Estimates, from a fitted model

ML-estimated linear thermal expansion coefficient [ppm/K]:
SrZrZnGeO6 8
Mn0.66Ni0.34O 12
Mn2.8Cr0.2N1.95 13
Ga2Ir2O7 5.6
K4Si19Sn4 10
Nb6AuSbB4 8.0
thulium hafnate 8
RbYMo2O8 15
K2Si2Pb2S7 22
Fe2O 13
Si0.98Ga0.02 2.9
PrSi3 13
RbFe2IBr4 26
EuVO3 10
Cd0.54Mg0.46O 12
Tm2S7Ge2 8
Co4Ge3Se9 13
Zr2SeIn (P63/mmc) 11
RuV2O7 5.3
V0.8Cd0.2 8
thallium(III) chloride 32
Ta2Fe0.98Mn0.02O6 4.7
Y4Si3O12 5.0
Ni2Ge 15
Co0.6Fe0.4Na0.98O2 (No. 166) 10
SmZn13 20
Li2Si3 14
Mg3Mo9B36O 6.1
Er2Au 13
gold triiodide 35
FeCoPCr 11
CaMnIn2O6 (No. 14) 11